The numbers that follow are not calculations or measurements: all are machine-learned estimates of what the specified method would give. Some random noise has been added.

For an As substitutional complexed with a Cl substitutional in diamond-cubic Ge (Fd-3m), the ML-predicted HSE binding energy (positive if they attract) (between neutral defects) is about 1.1 eV.
The complex binding energy (neutral pair from neutral constituents, energy cost of separating the pair) that ML-predicted HSE assigns to the Br-Ru pair (Br(Ge)–Ru(Si)) in zinc blende Si0.5Ge0.5 (ordered alloy) is about 1.9 eV.
For a pair made of a gold interstitial and tin at the germanium position (Au$_\text{i}$–Sn$_\text{Ge}$) in zinc blende SiGe (ordered alloy), the complex binding energy (neutral pair from neutral constituents, energy released on pairing) expected from ML-predicted HSE is about 0.5 eV.
ML-predicted HSE binding energy Eb (positive if bound) for neutral pair from neutral constituents for a defect pair of substitutional Ba and Cu in an interstitial position in diamond cubic silicon (No. 227): 2.02 eV.
With ML-predicted HSE, the complex binding energy (neutral pair from neutral constituents, energy released on pairing) for an Ag_Si-F_Ge pair in zinc-blende Si₀.₅Ge₀.₅ (F-43m, ordered alloy phase) is 2.7 eV.
Modelling the S3GeV cluster in diamond cubic Si (Fd-3m) with ML-predicted HSE, one finds that the total association energy (energy released when the vacancy and all dopants come together, all species neutral) is 9.0 eV.
For lithium at an interstitial site bound to a vacancy whose nearest neighbours include two Be in diamond cubic Si, the incremental binding energy (separate cluster and interstitial minus the combined complex, all neutral) at the ML-predicted HSE level of theory is 1.6 eV.
With exchange and correlation described by ML-predicted HSE, the E_bind for neutral defects (positive if bound) for substitutional Cr next to substitutional Zn in Si is 0.66 eV.
What does ML-predicted HSE give for the binding energy E<sub>b</sub> (neutral pair from neutral constituents, isolated defects minus complex) of La on Si's site next to interstitial Nb in diamond cubic Si (Fd-3m)? 2.53 eV.
Applied to a complex of a Ba atom occupying a Si lattice site and a Ru atom occupying a Ge lattice site in zinc-blende SiGe (ordered alloy), ML-predicted HSE gives the pairing energy (positive = bound) for neutral defects as 1.43 eV.
Q: What is the ML-predicted HSE binding energy (positive if they attract) (between neutral defects) for niobium at an interstitial site paired with a bismuth-on-germanium substitution in zinc-blende SiGe (chemically ordered alloy)? A: about 0.5 eV.
What does ML-predicted HSE give for the trapping energy (energy released when the neutral cluster binds one more neutral interstitial) of the vacancy-dopant cluster Be2V in diamond cubic Si (Fd-3m) after capturing the Au_i defect? 4.59 eV.
Entry for the (N_i + Zr_Si) complex in zincblende SiGe (alloy in an ordered configuration): ML-predicted HSE E_b for neutral pair from neutral constituents (positive means attraction) = 1.6 eV.
The table lists the ML-predicted HSE sequential binding energy (energy with which the preformed neutral cluster holds one further neutral interstitial) for one vanadium atom in an interstitial position trapped by a vacancy with three P on neighbouring lattice sites in elemental silicon-I as 3.00 eV.
ML-predicted HSE predicts the binding energy (positive if they attract) (between neutral defects) for the Hf interstitial neighboring a Si vacancy (Hf_{i}–V_{Si}) in zinc-blende Si0.5Ge0.5 (atomically ordered alloy) to be 2.8 eV.
